{"formula": "ZnSc2RhAl3Si2", "sg": "Amm2", "xc": "ML-r²SCAN", "Drude plasma frequency [eV]": 2.77}
{"formula": "chalcopyrite CuBS2(101) with a tetragonal Bi2O2Te(112) overlayer", "xc": "ML-r²SCAN+rVV10 with HSE06 band edges", "valence band discontinuity ΔEv (positive if higher in Bi2O2Te) [eV]": 0.32}
{"formula": "Ni7GeO16", "sg": "P-3m1", "xc": "ML-HSE06", "electronic part of the relative permittivity (εel)": 7.32}
{"formula": "P21/c HfO2(11-1) on P-31m SrSb2O6(10-12)", "xc": "ML-r²SCAN+rVV10 with HSE06 band edges", "valence band discontinuity ΔEv (positive if higher in HfO2) [eV]": 1.02}
{"formula": "monolayer WSSe (S side down) on Fe(100)", "xc": "ML-r²SCAN+rVV10", "work of separation without relaxation [J/m2]": 1.27}
{"formula": "Li2H5C5S2N4", "sg": "P1", "xc": "ML-r²SCAN+rVV10", "formation energy per atom [eV atom⁻¹]": -0.23}
{"formula": "cubic Ge(100) with a rock-salt HoN(100) overlayer, coincidence cell 4", "xc": "ML-r²SCAN+rVV10 with HSE06 band edges", "remark": "4f levels left out", "valence band discontinuity ΔEv (positive if higher in HoN) [eV]": -0.99}
{"formula": "BaSrMg2F8", "sg": "I-4", "xc": "ML-HSE06", "estimated bandgap energy [eV]": 8.89}
{"formula": "KTaxNb1−xO3 (x = 0.75)–NaSbO3 heterointerface on NaSbO3(001)", "xc": "an ML model of a dielectric-dependent hybrid + SOC", "remark": "this method failed a lab check", "conduction band discontinuity ΔEc (positive if higher in NaSbO3) [eV]": -0.50}
{"formula": "GaAs1−xSbx (x = 0.8125)–In0.25Al0.625Ga0.125As0.3125Sb0.6875 heterointerface on InAs0.4375P0.5625(001)", "xc": "ML-HSE06 + SOC", "remark": "this method failed a lab check", "conduction band discontinuity ΔEc (positive if higher in In0.25Al0.625Ga0.125As0.3125Sb0.6875) [eV]": 0.40}
{"formula": "WPa", "sg": "Fd-3m", "xc": "ML-PBEsol", "formation energy per atom [eV atom⁻¹]": 0.17}
{"formula": "CaIn2Te4", "sg": "Cccm", "xc": "ML-r²SCAN+rVV10", "remark": "without LO-TO splitting", "highest Γ-point phonon frequency [cm^-1]": 202}
{"formula": "LaAlTeO6", "sg": "P-31c", "xc": "ML-r²SCAN, quasi-harmonic to first order", "mean linear thermal expansion coefficient at 300 K from r2SCAN [ppm/K]": 4.0}
{"formula": "Cd3Ga2S6", "sg": "Fdd2", "case": "S-site As", "xc": "an ML model of the study of a defect (r²SCAN, against HSE06's band edges)", "remark": "further charges may be stable", "ΔHf of the defect at EF = E_VBM + Eg/2 in its most favorable growth limit [eV]": 1.17}
{"formula": "amorphous Si64Ti19Sc17 oxide", "xc": "ML-HSE06", "remark": "a learned potential made the glass", "estimated Eg (with band tails) [eV]": 4.70}
{"formula": "RuSiO4", "sg": "I41md", "case": "Si-site P, optimal growth conditions for forming the defect", "xc": "ML-r²SCAN with HSE06 band edges", "remark": "further charges may be stable", "formation energy with the Fermi level at midgap [eV]": 0.65}
{"formula": "CuGePS", "sg": "R3m", "case": "Ge-site Sb, optimal growth conditions for forming the defect", "xc": "ML-r²SCAN with HSE06 band edges", "remark": "further charges may be stable", "formation energy with the Fermi level at midgap [eV]": 1.33}
{"formula": "C14H13N5O5", "sg": "C2/c", "xc": "ML-r²SCAN+rVV10", "shear modulus μ [GPa]": 6.4}
{"formula": "Rb5HfAs2", "sg": "P63/mmc", "xc": "ML-HSE06", "estimated bandgap energy [eV]": 0.00}
{"formula": "a-Ge–Te (12 at.% Ge and 88 at.% Te)", "xc": "ML-r²SCAN+D3", "remark": "a learned potential made the glass", "energy of formation per atom [eV atom⁻¹]": 0.10}
{"formula": "a-Si–C–O (66 at.% Si, 29 at.% C and 5 at.% O, mass density 2.517 g cm⁻³)", "xc": "ML-r²SCAN+rVV10", "remark": "a learned potential made the glass", "tensile modulus [GPa]": 167}
{"formula": "amorphous MgSiO3 on GaN", "xc": "ML-r²SCAN with hybrid band edges", "remark": "a learned potential made the glass; this method failed a lab check", "conduction-edge offset (MgSiO3 relative to GaN) [eV]": 3.03}
{"formula": "Ta4La", "sg": "Ibam", "xc": "ML-r²SCAN", "Drude plasma frequency [eV]": 3.57}
{"formula": "Na7Ca2Th2In3IrO16", "sg": "Cc", "xc": "ML-r²SCAN", "electron band mass [mₑ]": 7.6}